Estimates, from a fitted model

# ML-estimated high-frequency dielectric constant; ML-estimated static dielectric constant; ML-estimated atomic volume [Å³]
BaAl2La0.3B1.7O7 = 2.61, 7.3, 14.0
Sn3Rb4KP3O16 = 2.76, 9.3, 14.7
La3Tc2I9Cl8 = 4.67, 7.8, 34
Hg2NCl = 5.2, 13.5, 22
Al0.12Ga0.38In0.5P0.52As0.48 = 9.7, 12.7, 24
MnTiSrO5 = 5.3, 33.5, 12.0
Ag5Rb4I6Br3 = 3.74, 8.2, 36
K0.04Na0.96H2N = 2.29, 5.6, 11.6
MnF4 = 2.79, 5.5, 12.4
MgZnBaP2 = 8.6, 17.8, 23
KI0.62Br0.38 = 2.58, 4.97, 41
Sr2GePd3S7 = 6.8, 12.3, 22
Ba3S2O5F8 = 2.28, 7.7, 15.2
Zr0.9Ga0.1O1.9 = 4.72, 23.0, 11.4
GaPSe4 = 6.4, 9.2, 26
Br3Lu = 3.45, 6.7, 33